# Estimates from a network trained on simulations for real and hypothetical materials (not simulated directly)

Within ML-r2SCAN with hybrid band edges, amorphous Ta0.6Ge0.4O2.3 in contact with SiGe3 (remark: a learned potential made the glass; this method failed a lab check) is found to have an electron tunneling barrier of 1.5 eV.
Within ML-r2SCAN with hybrid band edges, amorphous Hf0.9Ca0.1O1.9 in contact with InAs (remark: a learned potential made the glass; this method failed a lab check) is found to have an electron tunneling barrier of 3.5 eV.
Within ML-r2SCAN with hybrid band edges, amorphous Si0.8Ta0.2O2.1 in contact with GaN (remark: a learned potential made the glass; this method failed a lab check) is found to have an electron tunneling barrier of 2.8 eV.
amorphous Sn1O1.22N0.52 on SiGe was studied in ML-r2SCAN with hybrid band edges (remark: a learned potential made the glass; this method failed a lab check), where its electron tunneling barrier equals -0.5 eV.
amorphous Zr0.8Ga0.2O1.63N0.18 in contact with GaSb was studied in ML-r2SCAN with hybrid band edges (remark: a learned potential made the glass; this method failed a lab check), where its electron tunneling barrier equals 1.6 eV.
Within ML-r2SCAN with hybrid band edges, amorphous LaO0.33N0.78 in contact with InAs (remark: a learned potential made the glass; this method failed a lab check) is found to have an electron tunneling barrier of 1.6 eV.
amorphous SnxZr1−xO2 (x = 0.6) in contact with GaN was studied in ML-r2SCAN with hybrid band edges (remark: a learned potential made the glass; this method failed a lab check), where its electron tunneling barrier equals -0.3 eV.
amorphous Al0.6Lu0.4O1.5 in contact with GaN was studied in ML-r2SCAN with hybrid band edges (remark: a learned potential made the glass; this method failed a lab check), where its electron tunneling barrier equals 2.0 eV.
Within ML-r2SCAN with hybrid band edges, amorphous Ge0.9Sc0.1O1.95 on 4H-SiC (remark: a learned potential made the glass; this method failed a lab check) is found to have an electron tunneling barrier of 0.1 eV.
amorphous Si0.9Al0.1O1.95 on SiGe was studied in ML-r2SCAN with hybrid band edges (remark: a learned potential made the glass; this method failed a lab check), where its electron tunneling barrier equals 3.6 eV.
amorphous Nb0.9Sm0.1O2.4 in contact with WS2 monolayer was studied in ML-r2SCAN with hybrid band edges (remark: a learned potential made the glass; this method failed a lab check; 4f levels left out), where its electron tunneling barrier equals 0.1 eV.
Within ML-r2SCAN with hybrid band edges, amorphous B0.8Hf0.2O1.6 on 4H-SiC (remark: a learned potential made the glass; this method failed a lab check) is found to have an electron tunneling barrier of 2.6 eV.
Within ML-r2SCAN with hybrid band edges, amorphous MgO in contact with SiGe3 (remark: a learned potential made the glass; this method failed a lab check) is found to have an electron tunneling barrier of 2.0 eV.
amorphous Ba2Ta2O7 in contact with WS2 monolayer was studied in ML-r2SCAN with hybrid band edges (remark: a learned potential made the glass; this method failed a lab check), where its electron tunneling barrier equals 2.9 eV.
amorphous Al0.6Ho0.4O1.5 on 4H-SiC was studied in ML-r2SCAN with hybrid band edges (remark: a learned potential made the glass; this method failed a lab check; 4f levels left out), where its electron tunneling barrier equals 0.8 eV.
Within ML-r2SCAN with hybrid band edges, amorphous Ga2O3 in contact with SiGe (remark: a learned potential made the glass; this method failed a lab check) is found to have an electron tunneling barrier of -0.3 eV.
Within ML-r2SCAN with hybrid band edges, amorphous In0.6Hf0.4O1.7 in contact with InP (remark: a learned potential made the glass; this method failed a lab check) is found to have an electron tunneling barrier of 0.4 eV.
Within ML-r2SCAN with hybrid band edges, amorphous Nb0.8Ti0.2O2.06N0.23 on 4H-SiC (remark: a learned potential made the glass; this method failed a lab check) is found to have an electron tunneling barrier of -0.4 eV.
Within ML-r2SCAN with hybrid band edges, amorphous Nb0.6Hf0.4O1.4N0.6 in contact with GaN (remark: a learned potential made the glass; this method failed a lab check) is found to have an electron tunneling barrier of 0.2 eV.
Within ML-r2SCAN with hybrid band edges, amorphous Mg0.8Ga0.2O1.1 in contact with GaN (remark: a learned potential made the glass; this method failed a lab check) is found to have an electron tunneling barrier of 0.7 eV.
amorphous Ti2B2O7 on Si was studied in ML-r2SCAN with hybrid band edges (remark: a learned potential made the glass; this method failed a lab check), where its electron tunneling barrier equals 0.7 eV.
Within ML-r2SCAN with hybrid band edges, amorphous Si0.6Al0.4O1.8 in contact with InP (remark: a learned potential made the glass; this method failed a lab check) is found to have an electron tunneling barrier of 4.1 eV.
amorphous GeO2 in contact with MoTe2 monolayer was studied in ML-r2SCAN with hybrid band edges (remark: a learned potential made the glass; this method failed a lab check), where its electron tunneling barrier equals 0.1 eV.
Within ML-r2SCAN with hybrid band edges, amorphous B0.6Al0.4O0.91N0.39 in contact with MoSe2 monolayer (remark: a learned potential made the glass; this method failed a lab check) is found to have an electron tunneling barrier of 2.3 eV.